Surrogate-model predictions (not calculations)

Calculations on BL NbNiTe5 with ML-r²SCAN+rVV10 (remark: this method failed a lab check) yield a work of separation W_sep of 0.351 J m-2.
With ML-HSE06, we obtain for a (100) slab of LuAl3C3 (Pmmm, no. 47) (from the bulk band edges) an IP of 3.80 eV.